Estimated by a model fitted to DFT

* interface between Pt3Sn(111) and LaInO3(100) (orthorhombic perovskite type): ML-r2SCAN+rVV10 (remark: this method failed a lab check: a work of adhesion's change between two substrates) ideal work of separation (W_sep) 1.43 J/m2
* SrZnO2(101) covered by RhSi(100): ML-r2SCAN+rVV10 (remark: this method failed a lab check: work of separation) separation work 1.34 J/m2
* cubic BN(111)B covered by OsP2(010): ML-r2SCAN+rVV10 separation work 1.86 J/m2
* TeO2(100) covered by Ag(111): ML-r2SCAN+rVV10 (remark: this method failed a lab check: work of separation) separation work 0.5 J/m2
* HoAs(100) covered by Pt2B(0001): ML-r2SCAN+rVV10 separation work 2.32 J/m2
* Pnma Co2Si(101) on Pm-3m HoRh(100): ML-r2SCAN+rVV10 separation work 4.43 J/m2
* P(010) covered by BaF2(110): ML-r2SCAN+rVV10 separation work 0.27 J/m2
* ZnGeP2(100) covered by W2B(001): ML-r2SCAN+rVV10 (remark: this method failed a lab check: work of separation) separation work 3.38 J/m2
* SrTiN2(001) covered by Ti5Si3(0001): ML-r2SCAN+rVV10 (remark: this method failed a lab check: work of separation) separation work 1.79 J/m2
* WO3(001) covered by ScRh3(110): ML-r2SCAN+rVV10 (remark: this method failed a lab check: work of separation) separation work 1.65 J/m2
* ScAuSn(110) covered by MoGe2(001): ML-r2SCAN+rVV10 (remark: this method failed a lab check: work of separation) separation work 2.72 J/m2
* Fm-3m TaC(100) on Fm-3m Rh(110): ML-r2SCAN+rVV10 separation work 3.59 J/m2
* I41/amd YSi2(101) on Fm-3m Ag(111): ML-r2SCAN+rVV10 separation work 1.83 J/m2
* WS2(0001) covered by PtF4(100): ML-r2SCAN+rVV10 separation work 0.54 J/m2
* HoMg(100) covered by LaMg(100): ML-r2SCAN+rVV10 separation work 1.66 J/m2
* YbIn(100) covered by TaS2(0001): ML-r2SCAN+rVV10 separation work 2.43 J/m2
* Bi2Te2S(0001) covered by hexagonal C(0001): ML-r2SCAN+rVV10 (remark: this method failed a lab check: work of separation) separation work 0.3 J/m2
* Fm-3m NbC(100) on Fm-3m Au(100): ML-r2SCAN+rVV10 separation work 1.98 J/m2
* Fm-3m K2Pt(111) on R-3c InF3(0001): ML-r2SCAN+rVV10 separation work 1.05 J/m2
* Mg(0001) covered by Cr(110): ML-r2SCAN+rVV10 separation work 2.6 J/m2
* RuAl2(111) covered by CaCrO4(101): ML-r2SCAN+rVV10 separation work 2.12 J/m2
* P63/mmc Sr(10-10) on P63mc InN(0001)B: ML-r2SCAN+rVV10 (remark: this method failed a lab check: work of separation) separation work 2.86 J/m2
* Fm-3m Ca(100) on R-3m Sr3P2O8(0001): ML-r2SCAN+rVV10 (remark: this method failed a lab check: work of separation) separation work 0.5 J/m2
* TaN(10-11) [P-62m] covered by TiAl3(001): ML-r2SCAN+rVV10 separation work 3.6 J/m2